Estimates, from a fitted model

For each compound: ML-estimated unit-cell parameter a [Angstrom]; ML-estimated Debye temperature Θ_D [K]; ML-estimated modulus of rigidity [gigapascals]
SbAg₃Te₄ [P-43m, No. 215] = 6.73 130 10
In₂Al₂Ag₂S₃Cl₈ [P-62c, No. 190] = 9.11 170 8
Co₀.₀₁Ge₁.₉₁₈Pb₀.₆₁₃Te₄.₆₄Bi₁.₈₂ [P-3m1, No. 164] = 4.359 160 20
PdSi₃ [Pm-3m, No. 221] = 4.773 320 32
Co₂Ti₀.₄V₀.₆Si [Fm-3m, No. 225] = 5.861 480 100
CeO₀.₁₉F₀.₈₁BiS₂ [P4/nmm, No. 129] = 4.047 230 32
Mn₀.₂₄Sb₀.₇₆O₂ [P4₂/mnm, No. 136] = 5.372 500 90
Ti₅.₀₆₄Si₂.₄₆₄Al₀.₀₉₉₁Ni₀.₃₇₂₉ [P6₃/mcm, No. 193] = 8.01 520 90
BaCs₂ZrF₈ [I-4, No. 82] = 7.75 210 14
DyAs₁₂Ru₄ [Im-3, No. 204] = 8.45 350 71
HfZn [Fm-3m] = 3.305 280 53
La₀.₄Ce₀.₆Ni₀.₈₄Bi₂.₀₄ [P4/nmm, No. 129] = 4.893 190 31
W₀.₈Nb₀.₂ [Im-3m, No. 229] = 3.659 360 140
MnAl₅FeCoCuPt [Pm-3m, No. 221] = 3.491 420 74
Nb₂AlBe₃ [P6₃/mmc, No. 194] = 4.786 620 120
Sr₂GeMnO₆ [Fm-3m, No. 225] = 6.113 540 100
MgPdCl6 [R-3] = 6.77 230 12
BaIr₂Si₂ [I4/mmm, No. 139] = 4.175 280 61
Al2Cu2Bi2Se3Br8 [P63/m] = 8.03 140 9
HoRh2B2C [I4/mmm] = 3.698 350 62
CeSiAu [P6₃mc, No. 186] = 4.376 250 44
Rb₁.₄₄Mn₁.₆₄Ti₆.₃₆O₁₆ [I4/m, No. 87] = 9.47 500 57
SrV₂Ni₁.₇₉Mg₀.₂₁O₈ [I4₁cd, No. 110] = 6.84 440 46
TiInBO5 [P31] = 7.50 550 74
Sc₂Zn₃P₆H₆O₁₈ [R-3, No. 148] = 10.46 430 28
SnTe0.4Bi0.6 [P63/mmc] = 4.544 150 17
RuCr₂AlC₂ [P6₃/mmc, No. 194] = 3.055 570 110
Rh₂SeO₆ [P4₂/mnm, No. 136] = 4.657 450 72
Fe3Os [Pm-3n] = 3.863 420 120
AsCCl [P4/nmm] = 8.87 150 4.4
Pr₃GeTe₂N₃ [R-3, No. 148] = 7.39 260 37
Ga(BrO₃)₃ [P6₃, No. 173] = 8.54 260 18